Machine-learning estimates, not calculations

Substitutional Sb next to an interstitial Cr atom in silicon-I was studied in surrogate HSE06, where its binding energy of the complex (energy cost of separating the pair) for Sb_Si[+1] + Cr_i[+1] → (Sb_Si-Cr_i)[+2] equals -0.36 eV.
An interstitial Be atom next to an interstitial Cr atom in HZO (Pc) (an ordered alloy) was studied in ML-estimated HSE06, where its binding energy of the complex (energy cost of separating the pair) for Be_i[+2] + Cr_i[+1] → (Be_i-Cr_i)[+3] equals -0.1 eV.
Ga-site P next to In-site Si in CuAu-I ordered InGaAs2 (an ordered alloy) was studied in ML-HSE06, where its binding energy of the complex (energy cost of separating the pair) for neutral defects equals 0.15 eV.
A Ga vacancy defect next to an interstitial K atom in hexagonal gallium nitride was studied in ML-HSE06, where its binding energy of the complex (energy cost of separating the pair) for v_Ga[-2] + K_i[+1] → (v_Ga-K_i)[-1] equals 2.56 eV.
Hf-site Ag next to Hf-site In in monoclinic hafnium oxide (P21/c) was studied in ML-predicted HSE06, where its binding energy of the complex (energy cost of separating the pair) for Ag_Hf[-1] + In_Hf[-1] → (Ag_Hf-In_Hf)[-2] equals 0.2 eV.
Within ML-predicted HSE06, substitutional Zn next to an interstitial O atom in alpha-germanium is found to have a binding energy of the complex (energy cost of separating the pair) for Zn_Ge[-2] + O_i[0] + h⁺ → (Zn_Ge-O_i)[-1] of 0.13 eV.
Within ML-HSE06, substitutional La next to substitutional Mg in cubic diamond (carbon) is found to have a binding energy of the complex (energy cost of separating the pair) for neutral defects of 7.1 eV.
Within surrogate HSE06, C-site Ca next to a Si vacancy defect in 3C-silicon carbide is found to have a binding energy of the complex (energy cost of separating the pair) for Ca_C[0] + v_Si[-1] → (Ca_C-v_Si)[-1] of 4.91 eV.
An interstitial C atom next to an interstitial Fe atom in c-boron nitride was studied in estimated HSE06, where its binding energy of the complex (energy cost of separating the pair) for Fermi level at the valence band maximum equals -1.19 eV.
Al-site Li next to an O vacancy defect in α-alumina (R-3c) was studied in ML-predicted HSE06, where its binding energy of the complex (energy cost of separating the pair) for Fermi level at the conduction band minimum equals -0.2 eV.
Within ML-predicted HSE06, Zn-site Ga next to Zn-site Ti in zinc-blende ZnSe (F-43m) is found to have a binding energy of the complex (energy cost of separating the pair) for neutral defects of 0.16 eV.
In-site Sr next to O-site Te in IGZO (P2/m) (an ordered alloy) was studied in surrogate HSE06, where its binding energy of the complex (energy cost of separating the pair) for Sr_In[-1] + Te_O[+4] → (Sr_In-Te_O)[+3] equals 2.12 eV.
Ga-site Ca next to an interstitial vanadium atom in monoclinic gallium oxide was studied in ML-HSE06, where its binding energy of the complex (energy cost of separating the pair) for neutral defects equals 3.88 eV.
In-site Fe next to In-site Sc in bixbyite indium oxide was studied in ML-HSE06, where its binding energy of the complex (energy cost of separating the pair) for Fermi level at the conduction band minimum equals -0.01 eV.
Se-site Cl next to Se-site F in 2H-tungsten diselenide (P63/mmc) was studied in ML-predicted HSE06, where its binding energy of the complex (energy cost of separating the pair) for Fermi level in the middle of the gap equals 0.23 eV.
Within surrogate HSE06, Ag on Al's site next to Y on Al's site in wurtzite AlN (P63mc) is found to have a binding energy of the complex (energy cost of separating the pair) for Fermi level in the middle of the gap of 0.12 eV.
Zn-site Al next to an interstitial K atom in wurtzite zinc oxide was studied in ML-predicted HSE06, where its binding energy of the complex (energy cost of separating the pair) for Fermi level in the middle of the gap equals -0.52 eV.
Zr-site Mg next to an O self-interstitial in monoclinic zirconia (P21/c) was studied in estimated HSE06, where its binding energy of the complex (energy cost of separating the pair) for Mg_Zr[0] + O_i[0] → (Mg_Zr-O_i)[0] equals 1.25 eV.
C on O's site next to interstitial Li in alpha-quartz SiO2 (P3221) was studied in estimated HSE06, where its binding energy of the complex (energy cost of separating the pair) for Fermi level at the conduction band minimum equals 1.07 eV.
N-site Te next to an interstitial O atom in β-silicon nitride was studied in estimated HSE06, where its binding energy of the complex (energy cost of separating the pair) for Te_N[+1] + O_i[0] → (Te_N-O_i)[+1] equals 1.42 eV.